formula	functional	remark	modulus of elasticity [GPa]
amorphous Zn$_{0.66}$Hf$_{0.34}$O$_{x}$	ML-r2SCAN+rVV10	a learned potential made the glass	107
amorphous Ta–Si–C–H (50 at.% Ta, 22 at.% Si, 21 at.% C and 7 at.% H, 1.337 g/cm3)	ML-r2SCAN+rVV10	a learned potential made the glass	122